Estimated by a model fitted to DFT

According to estimated HSE06, Fe on the Al site paired with Li on the Al site in α-Al2O3 has an association energy for Fe_Al(+1) + Li_Al(0) → Fe_Al–Li_Al(+1) of 0.81 eV. According to ML-estimated HSE06, the N_B-V_N complex in hexagonal BN has a neutral-state association energy of 2.97 eV. At the ML-estimated HSE06 level, substitutional Y on the Al site directly beside the W_Al substitutional defect in wurtzite AlN shows a binding energy for W_Al(+3) + Y_Al(0) → W_Al–Y_Al(+3) of 0.06 eV. At the estimated HSE06 level, Be on La's site next to Si on La's site in hexagonal La2O3 shows a binding energy (positive if they attract) (between neutral defects) of 4.17 eV. At the estimated HSE06 level, S substituting for N and the Co interstitial side by side in wurtzite GaN in P63mc shows a binding energy associated with S_N(+1) + Co_i(+1) + 2 e⁻ → S_N–Co_i(0) of -0.55 eV. At the ML-HSE06 level, the V_Ga-V_In pair in InGaZnO4 in P2/m (an ordered alloy) shows a binding energy (positive if they attract) (v_Ga(0) + v_In(0) → v_Ga–v_In(0)) of 1.03 eV. At the estimated HSE06 level, Fe on Zr's site next to Ti on Hf's site in Hf0.5Zr0.5O2 in hafnia's polar orthorhombic form, with Hf and Zr in alternate (001) planes shows an association energy for Fe_Zr(0) + Ti_Hf(0) → Fe_Zr–Ti_Hf(0) of 0.18 eV. At the ML-predicted HSE06 level, K on Hf's site next to Mg on Hf's site in monoclinic HfO2 shows a binding energy (positive if they attract) (K_Hf(-1) + Mg_Hf(-2) → K_Hf–Mg_Hf(-3)) of 1.08 eV. According to ML-predicted HSE06, Fe on Si's site next to interstitial Na in diamond cubic Si has a binding energy evaluated at mid-gap of 0.28 eV. At the ML-HSE06 level, Ti on the Zr site next to W at a Zr site in monoclinic ZrO2 in P21/c shows a stabilization energy of the pair in Ti_Zr(0) + W_Zr(0) → Ti_Zr–W_Zr(0) of 0.16 eV. According to ML-HSE06, the Ag_Zn-Ti_Zn pair in zinc-blende ZnS in F-43m has a binding energy for Ag_Zn(-1) + Ti_Zn(+1) → Ag_Zn–Ti_Zn(0) of 0.54 eV. At the surrogate HSE06 level, gallium replacing a germanium atom next to an oxygen interstitial in diamond-cubic Ge shows a complex binding energy with E_F at mid-gap of 0.12 eV. According to estimated HSE06, the Mo_In-Si_In complex in bixbyite In2O3 has a binding energy (positive if they attract) (Mo_In(+3) + Si_In(+1) → Mo_In–Si_In(+4)) of -0.2 eV. According to ML-HSE06, Ge replacing a Ga atom paired with a Te_O substitution in beta-Ga2O3 in C2/m has a binding energy of the complex formed via Ge_Ga(+1) + Te_O(+2) → Ge_Ga–Te_O(+3) of -0.86 eV. At the ML-estimated HSE06 level, the nearest-neighbour configuration of a single In atom replacing Ge and an interstitial Li atom in zinc-blende SiGe (an ordered alloy) shows a neutral binding energy of 1.59 eV. At the ML-estimated HSE06 hybrid DFT level, a pair made of interstitial potassium and interstitial vanadium in GaAs (gallium(III) arsenide) shows a pairing energy (K(i)^{1+} + vanadium(i)^{0} + e⁻ -> (K(i)-vanadium(i))^{0}, isolated defects minus complex) of 0.28 eV.